Machine-learning estimates, not calculations

1. Zr₃Te(110) on top of LaCu₂(10-11): ML-estimated r2SCAN+rVV10 work of separation 2.81 J/m²
2. Ir(111)/PtSi(210) (MnP type) interface: ML-estimated r2SCAN+rVV10 (remark: this method has passed no lab check, and failed one on pairs that react) work of separation 3.61 J/m²